Throughout this document, values are a machine-learned model's estimates of what the named functional would produce, not calculations or measurements. Some random noise has been added.

Checked the surrogate HSE06 pair binding energy (energy of the isolated neutral defects minus that of the neutral pair) for monoclinic HfO2 with an extra Au atom between lattice sites sitting right next to Au at a site normally held by Hf and got about 2.15 eV.
With surrogate HSE06, the pair binding energy (neutral charge states, negative if unbound) for Ge containing a single Au interstitial and an interstitial Pd atom as nearest neighbours is about 1.0 eV.
With the surrogate HSE06 functional, the neutral binding energy (referenced to the two isolated neutral defects, positive if pairing is favoured) for a pair of adjacent defects in rutile GeO2 comprising substitutional Be on the Ge site and the P-on-Ge substitution works out to 3.90 eV.
The pair binding energy (neutral charge states, negative if unbound) that surrogate HSE06 assigns to the nearest-neighbour configuration of the As-on-O substitution and the H_O substitutional defect in MgO is about 1.5 eV.
For the TaN/Si(111) interface with the In_Si substitutional defect (remark: an idealized interface), we find the surrogate r2SCAN interfacial segregation energy (energy at the preferred interface site, taking the semiconductor interior as zero) to be about -1.40 eV.
If you need the relaxed work of separation for a layer of Tl(0001) on a substrate of B-ended TaB2(0001) (aluminium diboride structure) with 13.5 atoms of O per square nanometre sandwiched between them (remark: not checked against measurements), surrogate r2SCAN gives 0.7 J/m².
If surrogate r2SCAN is used for the RuAl(110)/aluminium diboride-type ScB2(10-11) interface after the addition of F at an areal density of 2.4 nm^-2 (remark: not checked against measurements), the resulting relaxed separation work (lower of the values for leaving the impurity on the film or on the substrate) is 2.14 J/m².
[surrogate HSE06] The pairwise binding energy for the 1NN complex of interstitial H with Te substituting for F in CaF2 (Fm-3m) (remark: all defects neutral) is 4.33 eV.
For the nearest-neighbour configuration of Bi on the N sublattice and substitutional Cr on the Ga site in GaN, the surrogate HSE06 association energy (energy released on pairing, with all species neutral) is about 1.8 eV.
Within the surrogate HSE06 approximation, the defect-defect binding energy for a vacancy left by a missing Ge atom next to N occupying one Ge site in SiGe (remark: all defects neutral) takes the value 2.1 eV.
Result for the BaSi6/Si(001) interface with Te on a host lattice site (remark: an idealized interface), surrogate r2SCAN level, bulk-to-interface transfer energy (dopant energy at the best interface site minus that in the semiconductor): -2.9 eV.
